# Properties predicted by machine learning for materials that may not exist (not simulated directly)

We ran ML-r²SCAN+rVV10 on a VN(100)/Bi2GeTe4(0001) stack (remark: this method failed a lab check) and found that its interfacial work of separation is 0.53 J/m². We ran ML-DFT (r2SCAN) on a Cr3Ge contact on SiGe(110) and found that its specific interfacial energy is 1.56 J/m². We ran ML-r²SCAN+rVV10 on Li2CaGe2Te4 (R-3m) and found that its rigidity modulus is 25.9 GPa. We ran ML-DFT (r2SCAN) on amorphous Ge47Sb21S32 (remark: a learned potential made the glass) and found that its low-frequency dielectric constant is 24.3. When a LaAsTe(101)/SrSe(100) heterostructure is calculated with ML-r²SCAN+rVV10 with HSE06 band edges, the VBM of LaAsTe relative to SrSe is 1.25 eV. When the (11-21) surface of GeNb3S6 (P6322) is calculated with ML-r²SCAN+rVV10, the surface energy σ is 0.98 J/m². We ran ML-r²SCAN+rVV10 with HSE06 band edges on a TbNiSb(100)/cubic TiO2(111) heterostructure (remark: 4f levels left out) and found that its VBM of TbNiSb relative to TiO2 is 3.14 eV. When an Au5Sn contact on O-terminated diamond(001) is calculated with ML-DFT (r2SCAN), the specific interfacial energy is -1.28 J/m². We ran ML-r²SCAN+rVV10 on rhombohedral YSc10CuN8 (R3, no. 146) and found that its rigidity modulus is 94 GPa. We ran ML-DFT (r2SCAN) on amorphous Ge6Se51S43 (remark: a learned potential made the glass) and found that its low-frequency dielectric constant is 6.28. We ran ML-DFT (r2SCAN) on trigonal Al3Cu8Ni3Au8 (P3m1, no. 156) and found that its Drude plasma energy ħΩ_p is 5.41 eV. When trigonal ScInCuF6 (P3m1, no. 156) is calculated with ML-hybrid DFT (HSE06), the optical permittivity ε_opt is 2.90. When the K0.5Na0.5Ta0.25Nb0.75O3/Ba0.5Pb0.5TiO3 heterojunction on LaGa0.25Sc0.75O3(001) is calculated with an ML model of a dielectric-dependent hybrid+SOC (remark: this method failed a lab check), the VBM of K0.5Na0.5Ta0.25Nb0.75O3 relative to Ba0.5Pb0.5TiO3 is -0.70 eV. When the (310) surface plane of cubic La3NI3 (I4_132, no. 214) is calculated with ML-RPBE, the DFT-RPBE adsorption energy E_ads of H is -0.60 eV. When the (100) surface plane of tetragonal FeRh2Zn (P4/mmm, no. 123) is calculated with ML-DFT (r2SCAN), the work function is 4.29 eV. When rhombohedral BiGePS (R3m, no. 160) is calculated with ML-HSE06+D3, the estimated energy band gap is 0.16 eV.